# Surrogate-model predictions

1. Cu$_{2}$BeSnSe$_{4}$ (copper beryllium tin selenide) [I-42m, #121], at 300 K: ML-r2SCAN meta-GGA frequency at 50% cumulative lattice thermal conductivity 33.3 cm-1
2. Cs3Ca3YCuSe4S4 [C2/m], at 300 K: ML-r2SCAN meta-GGA frequency at 50% cumulative lattice thermal conductivity 35.9 cm-1
3. Au$_{4}$TiSe$_{4}$ (gold titanium selenide) [I-42m, #121], at 300 K: ML-r2SCAN meta-GGA frequency at 50% cumulative lattice thermal conductivity 17.3 cm-1
4. SrNi4S5 [P-3], at 300 K: ML-r2SCAN+U frequency at 50% cumulative lattice thermal conductivity 53.1 cm-1
5. Sr$_{4}$P$_{2}$Te [I-42d, #122], at 300 K: ML-r2SCAN+rVV10 frequency at 50% cumulative lattice thermal conductivity 42.2 cm-1
6. Hg$_{2}$CdTe$_{2}$S [Cmc2$_{1}$, #36], at 300 K: ML-r2SCAN+rVV10 frequency at 50% cumulative lattice thermal conductivity 20.5 cm-1
7. double perovskite Ca$_{2}$GaTaO$_{6}$, at 300 K: ML-r2SCAN meta-GGA frequency at 50% cumulative lattice thermal conductivity 74.5 cm-1
8. Y2RuO5 [P63/mmc], at 300 K: ML-r2SCAN meta-GGA frequency at 50% cumulative lattice thermal conductivity 65.8 cm-1
9. GaMoO4 [Cmmm], at 300 K: ML-r2SCAN+U frequency at 50% cumulative lattice thermal conductivity 112 cm-1
10. SrAc2O4 [C2/m], at 300 K: ML-r2SCAN+rVV10 frequency at 50% cumulative lattice thermal conductivity 46.0 cm-1
11. Ho$_{3}$ErMg$_{2}$Te$_{8}$ (holmium erbium magnesium telluride) [P2$_{1}$, #4], at 300 K: ML-r2SCAN+rVV10 frequency at 50% cumulative lattice thermal conductivity 24.9 cm-1
12. La$_{2}$TiSiF$_{14}$ [P2$_{1}$/c, #14], at 300 K: ML-r2SCAN meta-GGA frequency at 50% cumulative lattice thermal conductivity 43.6 cm-1
13. Sr$_{9}$Ca$_{3}$Bi$_{4}$O$_{4}$ (strontium calcium bismuth oxide) [R3, #146], at 300 K: ML-r2SCAN+rVV10 frequency at 50% cumulative lattice thermal conductivity 33.6 cm-1
14. Cs$_{3}$(B$_{12}$H$_{12}$)I [R-3m, #166], at 300 K: ML-r2SCAN meta-GGA frequency at 50% cumulative lattice thermal conductivity 28.9 cm-1
15. TiPb2O4 [Fd-3m], at 300 K: ML-r2SCAN+U frequency at 50% cumulative lattice thermal conductivity 38.2 cm-1
16. Sr$_{7}$ScRu$_{7}$F$_{45}$ (strontium scandium ruthenium fluoride) [C222$_{1}$, #20], at 300 K: ML-r2SCAN meta-GGA frequency at 50% cumulative lattice thermal conductivity 34.7 cm-1